Properties predicted by machine learning for materials that may not exist.

C(001) (diamond type)/Pb(001) interface by ML-r2SCAN+rVV10 (remark: this method failed a lab check) → interfacial cleavage energy 1.6 J/m2
Cu(001) on LiTaO3(11−20) (lithium niobate structure) by ML-r2SCAN+rVV10 (remark: this method failed a lab check) → interfacial cleavage energy 1.1 J/m2
Rh(111) on Ti-ended Ti5Si3(10−11) (Mn5Si3 structure) by ML-r2SCAN+rVV10 (remark: this method failed a lab check) → interfacial cleavage energy 5.2 J/m2
tungsten carbide-structured MoC(10−11)/Ir(001) interface by ML-r2SCAN+rVV10 (remark: this method failed a lab check) → interfacial cleavage energy 5.2 J/m2
Ti-terminated orthorhombic perovskite-structured CaTiO3(010)/CuPd(110) interface by ML-r2SCAN+rVV10 (remark: this method failed a lab check) → interfacial cleavage energy 1.3 J/m2
fluorite-structured BaF2(111)/Ir(001) interface by ML-r2SCAN+rVV10 (remark: this method failed a lab check) → interfacial cleavage energy 0.7 J/m2
Mo-terminated tungsten carbide-structured MoC(0001)/Cu3Au(111) interface by ML-r2SCAN+rVV10 (remark: this method failed a lab check) → interfacial cleavage energy 3.8 J/m2
delafossite-structured PdCoO2(01−11)/Ti(0001) interface by ML-r2SCAN+rVV10 (remark: this method failed a lab check) → interfacial cleavage energy 5.5 J/m2
orthorhombic perovskite-structured LaInO3(001)/Ir(001) interface by ML-r2SCAN+rVV10 (remark: this method failed a lab check) → interfacial cleavage energy 2.4 J/m2
niobium monoxide-structured NbO(110)/Zr(0001) interface by ML-r2SCAN+rVV10 (remark: this method failed a lab check) → interfacial cleavage energy 3.8 J/m2
VSi-terminated A15-structured V3Si(001)/Pd(001) interface by ML-r2SCAN+rVV10 (remark: this method failed a lab check) → interfacial cleavage energy 5.0 J/m2
B-terminated aluminium diboride-structured ScB2(11−21)/Au(001) interface by ML-r2SCAN+rVV10 (remark: this method failed a lab check) → interfacial cleavage energy 3.0 J/m2
monoclinic tungsten trioxide-structured WO3(001)/Rh(001) interface by ML-r2SCAN+rVV10 (remark: this method failed a lab check) → interfacial cleavage energy 1.0 J/m2
X2 oxyorthosilicate-structured Y2SiO5(−111)/Ni(001) interface by ML-r2SCAN+rVV10 (remark: this method failed a lab check) → interfacial cleavage energy 1.4 J/m2
Ru(0001) on Ti-ended Ti2AlN(0001) (211 MAX structure) by ML-r2SCAN+rVV10 (remark: this method failed a lab check) → interfacial cleavage energy 6.1 J/m2
Sn(100) on LaGaO3(120) (orthorhombic perovskite structure) by ML-r2SCAN+rVV10 (remark: this method failed a lab check) → interfacial cleavage energy 0.7 J/m2
CrB-structured NbB(010)/Mo(110) interface by ML-r2SCAN+rVV10 (remark: this method failed a lab check) → interfacial cleavage energy 4.8 J/m2
Sr-terminated orthorhombic perovskite-structured SrHfO3(010)/Rh(111) interface by ML-r2SCAN+rVV10 (remark: this method failed a lab check) → interfacial cleavage energy 1.1 J/m2
CuPd(110) on PbWO4(001) (scheelite structure) by ML-r2SCAN+rVV10 (remark: this method failed a lab check) → interfacial cleavage energy 0.8 J/m2
Ru(0001) on Nb2C(01−12) (anti-CdI2 structure) by ML-r2SCAN+rVV10 (remark: this method failed a lab check) → interfacial cleavage energy 4.2 J/m2
Cu(001) on Mo-ended Mo2B(001) (CuAl2 structure) by ML-r2SCAN+rVV10 (remark: this method failed a lab check) → interfacial cleavage energy 4.1 J/m2
bixbyite-structured Y2O3(110)/Bi(0001) interface by ML-r2SCAN+rVV10 (remark: this method failed a lab check) → interfacial cleavage energy 0.5 J/m2
CuAl2-structured Ta2Si(112)/In(101) interface by ML-r2SCAN+rVV10 (remark: this method failed a lab check) → interfacial cleavage energy 2.4 J/m2
V(110) on Mo-ended Mo2B(001) (CuAl2 structure) by ML-r2SCAN+rVV10 (remark: this method failed a lab check) → interfacial cleavage energy 5.5 J/m2